Output of a DFT surrogate for materials that may not exist (not first-principles results):

ML-r2SCAN meta-GGA run on Ni2GaSbO6 (R3) finished: bulk modulus B = 205 GPa
ML-r2SCAN meta-GGA run on SrCrThN4 (P21/m) finished: hole mass = 2.41 m0